ML estimates for possibly hypothetical materials:

When P63/mmc Ru2B3(10-11)/Ama2 Sr2SnS4(100) is calculated with ML-r2SCAN+rVV10 (remark: this method failed a lab check), the work of separation W_sep is 1.42 J m-2.

When the La/BP(001) interface is calculated with ML-r²SCAN, the energy per unit interface area is -1.60 J m-2.

When the PdBi2–ML ZrSe2 interface is calculated with ML-r2SCAN+rVV10 with HSE06 band edges (remark: this method failed a lab check), the barrier height ΦBn is 0.22 eV.

When C18H12Br2O2 (P21, #4) is calculated with ML-r2SCAN+rVV10, the effective mass of electrons is 5.2 m0.

When the (40-1) surface of Ta2GaW5Ir (C2/m) is calculated with ML-r²SCAN, the surface energy is 2.99 J m-2.

We ran ML-r²SCAN on the neutral point defect V_Pd in Au2RhPd (Fm-3m, #225) (Pd-rich) and found that its energy of formation is 0.87 eV.

We ran ML-r²SCAN on a Zr2WSi2(110) slab (P4/mbm, #127) and found that its surface energy is 2.55 J m-2.

We ran ML-r²SCAN on Tl2Mn3Se6 (C2/m, #12) and found that its predicted E_gap is 0.00 eV.

We ran ML-r²SCAN on Th3Ta2In2 (P-3, #147) and found that its intrinsic resistivity at 300 K is 97 μΩ cm.

When the GaN/Al0.5Mg0.5O0.91N0.23 interface is calculated with ML-r2SCAN with hybrid band edges (remark: a learned potential made the glass; this method failed a lab check), the conduction band offset (Al0.5Mg0.5O0.91N0.23 relative to GaN) is 1.34 eV.

We ran ML-HSE on the point defect Co_In in InVO4 (indium vanadate) (P2/c, #13) (remark: further charges may be stable) and found that its trap level Et − Ev (1-/0) is 1.42 eV.

We ran ML-HSE on the (110) surface of Rb3BiSe3 (P213) (from the bulk band edges) and found that its E_vac − E_VBM is 4.96 eV.

We ran ML-r2SCAN+rVV10 on Mg3VS4 (P63, #173) and found that its heat of formation is -1.52 eV atom⁻¹.

When Ac4BrN3O16 (Pmmn, #59) is calculated with ML-r²SCAN, the bulk elastic modulus is 61 GPa.

We ran ML-r²SCAN on a Mg2ScNbO6(0001) slab (R3, #146) and found that its surface energy is 1.33 J m-2.

When Ge_i migration in AuGeNbO5 (Pca21, #29) (ion charge: 1, path: the easiest) is calculated with ML-r2SCAN on a learned potential's paths, the migration energy is 1.03 eV.

When Al0.9375Ga0.0625As/GaAs0.8125P0.1875 on Ge(001) is calculated with ML-HSE06 with spin–orbit coupling (remark: this method failed a lab check), the ΔEc (GaAs0.8125P0.1875 relative to Al0.9375Ga0.0625As) is -0.02 eV.

When a Nb2FeSi2(001) slab (P4/mbm, #127) is calculated with ML-r²SCAN, the r2SCAN-calculated oxygen adsorption energy ΔE_O is -1.75 eV.

We ran ML-r²SCAN on Ta2SbAs (P-6m2, #187) and found that its heat of formation is -0.32 eV atom⁻¹.

We ran ML-r²SCAN on a film of InTi on HfSiO4 (remark: a learned potential made the glass) and found that its unrelaxed work of separation is 0.76 J m-2.

We ran ML-r²SCAN on the CuAl/GaN(10-10) interface and found that its energy per unit interface area is 0.49 J m-2.

When the Os(0001)–ML ZrSe3 interface is calculated with ML-r2SCAN+rVV10, the unrelaxed work of separation W_sep is 2.15 J m-2.

When the point defect Li_Ba in BaLiScS3 (Cmcm, #63) (in the growth that favours it most) is calculated with ML-r2SCAN with HSE06 band edges (remark: further charges may be stable), the defect formation energy E^f for a mid-gap Fermi level is 0.48 eV.

When a Sr0.5Ca0.5SnO3/BaZr0.25Sn0.75O3 heterostructure on a (001) Ba0.5Pb0.5Hf0.75Sn0.25O3 substrate is calculated with an ML model of a dielectric-dependent hybrid with spin–orbit coupling (remark: this method failed a lab check), the ΔEc (BaZr0.25Sn0.75O3 relative to Sr0.5Ca0.5SnO3) is 0.66 eV.